Calculated results with some random noise added

4H-SiC, As_Si substitutional defect next to P substituting for Si | approximate HSE06 | neutral complex dissociation energy: 0.61 eV
alpha-GaN, one F atom in an interstitial position next to a vacancy on the Ga sublattice | approximate HSE06 (remark: v_Ga–F_i can rearrange into a lower defect; F_i can rearrange into a lower defect) | pair binding energy (v_Ga(-1) + F_i(-1) → v_Ga–F_i(-2)): 1.99 eV
ZB GaAs, H interstitial with the O-on-As substitution as its nearest neighbour | approximate HSE06 | neutral-state association energy: 1.92 eV
bixbyite In2O3 in Ia-3, complex of C occupying one O site and the C_O substitutional defect at nearest-neighbour separation | approximate HSE06 (remark: a level of C_O–C_O may be missing) | binding energy with pair and constituents neutral: 5.56 eV
zinc-blende BN, first-neighbour pair formed by the V_N defect and a vacancy left by a missing B atom | approximate HSE06 (remark: v_N can rearrange into a lower defect) | binding energy (positive if they attract) (v_B(-1) + v_N(+1) → v_B–v_N(0)): 3.13 eV
HfO2 in Pca21, nearest-neighbour pair of one Sc atom in place of a host Hf atom and Si on the Hf sublattice | approximate HSE06 (remark: the host may rearrange around Sc_Hf–Si_Hf(+2); the host may rearrange around Sc_Hf(+1)) | complex binding energy with E_F at the host's own trapped hole's level: -0.01 eV
zinc-blende CdTe in F-43m, Na on the Cd sublattice immediately neighbouring one Na atom in place of a host Cd atom | approximate HSE06 | stabilization energy of the pair in Na_Cd(-1) + Na_Cd(-1) → Na_Cd–Na_Cd(-2): 0.15 eV
rhombohedral LaAlO3, hafnium in place of one aluminum atom paired with strontium substituting for lanthanum | approximate HSE06 | fixed-charge binding energy for Hf_Al(+1) + Sr_La(0) → Hf_Al–Sr_La(+1): -0.05 eV
w-AlN, Si_Al substitution beside Ga replacing an Al atom | approximate HSE06 | association energy for Ga_Al(0) + Si_Al(+1) → Ga_Al–Si_Al(+1): -0.43 eV
beta-Ga2O3 in C2/m, zinc in place of one gallium atom beside substitutional titanium on the gallium sublattice | approximate HSE06 | binding energy, neutral complex from neutral partners: 3.11 eV
theta-Al2O3, Mg_Al-N_O pair | approximate HSE06 (remark: Mg_Al–N_O(+3) has rearranged away from the named sites; the host may rearrange around Mg_Al–N_O(+3)) | pair binding energy for a Fermi level at the valence band's top: 1.36 eV
α-quartz SiO2, Hf on Si's site next to interstitial Na | approximate HSE06 | neutral-state association energy: 1.03 eV
diamond cubic Si in Fd-3m, B occupying one Si site in the first coordination shell of one Bi atom in place of a host Si atom | approximate HSE06 | complex binding energy for total charge 0: 0.59 eV
diamond-cubic Ge in Fd-3m, nearest-neighbour configuration of O at an interstitial site and In on the Ge sublattice | approximate HSE06 | binding energy with the Fermi level at the conduction band's bottom: -0.17 eV